Si$_{34.9}$Sc$_{3}$O$_{37.2}$N$_{24.8}$ glass by ML-DFT (r2SCAN) (remark: a learned potential made the glass) -> formation energy -2.12 eV/atom
amorphous Ge78Ti16Y6 oxide by ML-DFT (r2SCAN) (remark: a learned potential made the glass) -> formation energy -2.34 eV/atom
amorphous S11Ge7Si6Se76 by ML-r2SCAN+D3 (remark: a learned potential made the glass) -> formation energy -0.08 eV/atom
Si-Ta-Ti-O glass (cation ratio Si:Ta:Ti = 78:15:7) by ML-DFT (r2SCAN) (remark: a learned potential made the glass) -> formation energy -2.94 eV/atom
amorphous Al69As31 oxide by ML-DFT (r2SCAN) (remark: a learned potential made the glass) -> formation energy -2.76 eV/atom
Te-As-S-Ge glass (37 at.% As, 11 at.% S and 6 at.% Ge, balance Te) by ML-r2SCAN+D3 (remark: a learned potential made the glass) -> formation energy 0.07 eV/atom
Se-Te-Sb glass (31 at.% Te and 20 at.% Sb, balance Se) by ML-r2SCAN+D3 (remark: a learned potential made the glass) -> formation energy -0.03 eV/atom
amorphous As45Sr35Ta20 oxide by ML-DFT (r2SCAN) (remark: a learned potential made the glass) -> formation energy -2.63 eV/atom
Sr-Si-Ta-Al-O glass (cation ratio Sr:Si:Ta:Al = 71:17:7:5) by ML-DFT (r2SCAN) (remark: a learned potential made the glass) -> formation energy -3.12 eV/atom
Se-Te-Sb-Ge glass (21 at.% Te, 19 at.% Sb and 16 at.% Ge, balance Se) by ML-r2SCAN+D3 (remark: a learned potential made the glass) -> formation energy -0.11 eV/atom
As-Se-S glass (23 at.% Se and 15 at.% S, balance As) by ML-r2SCAN+D3 (remark: a learned potential made the glass) -> formation energy 0.03 eV/atom
Al$_{29.3}$La$_{6.4}$Ti$_{4.4}$O$_{54.4}$N$_{5.4}$ glass by ML-DFT (r2SCAN) (remark: a learned potential made the glass) -> formation energy -3.05 eV/atom